Estimates, from a fitted model

Columns: ML-estimated lattice thermal conductivity [W/mK]; ML-estimated formation enthalpy [eV/at.]; ML-estimated bulk modulus [GPa]; ML-estimated coefficient of linear thermal expansion [ppm/K]; ML-estimated Debye temperature θ_D [K]
As2MgSn | 8.7 -0.37 54 4.8 270
Ba3GaSb3 [Cmce] | 0.81 -1.03 30.8 16 180
Sb2Te1.28Se1.72 | 0.94 -0.21 42.3 16 180
C7Er4Fe4Si | 7.9 -0.43 163 9 430
Ca3.9Tm0.1Bi3 | 0.88 -0.95 41.2 19 180
SnBiSe | 1.04 -0.29 44.7 17 170
Cs6MnReSSe5 | 0.53 -1.17 17.7 28 120
Nd0.2La0.8Mg2 | 2.17 -0.16 39.4 16 260
FeSeTe | 8.9 -0.27 104 11 380
BaAg1.8Cu0.2Te2 | 0.386 -0.87 39.0 19 150
RuSY2 | 3.92 -1.21 93 12 270
ZnAg2Sb2Te5 | 0.449 -0.20 36.4 18 170
Nb0.8256Ti0.0344CoSb | 4.05 -0.36 148 9 360
Gd4In6Ir7 [Im-3m, No. 229] | 3.73 -0.60 133 10 210
B4Fe2W | 26.6 -0.35 289 9 670
GePd3 [P6_3/mmc, No. 194] | 1.93 -0.50 175 14 290
FeHf4Ti5 | 6.7 -0.08 104 8 230
Nb1.128Se1.96S0.04 | 3.52 -0.99 63 12 230
SrZnAs2 | 1.51 -0.78 55 15 280
RuSn3 [P4_2/mnm, No. 136] | 1.78 -0.19 98 12 260
Ta0.81Co0.97Rh0.03Ge | 6.4 -0.42 204 9 390
Bi18Eu21Mn4 | 1.23 -0.98 36.7 17 150
NbS2V | 15.3 -1.11 141 11 450
GdV0.036Ni0.684Sb1.91 | 2.03 -0.80 84 14 240
FeSSb2 | 3.98 -0.30 74 13 290
Bi2CdEu | 1.04 -0.59 40.9 19 140
La6Tb2Zn2In2S17 | 1.24 -1.96 67 12 280
Cs4Ge2Au7 | 0.52 -0.36 33.5 26 120
RhGe0.1Sb2Te0.9 | 1.66 -0.36 85 12 230
Sm2V2Sn | 5.4 -0.38 78 11 250
ErPtSi2 | 4.83 -0.98 143 11 330
Ti0.04Nb0.96GeRu2 | 5.9 -0.50 260 8 400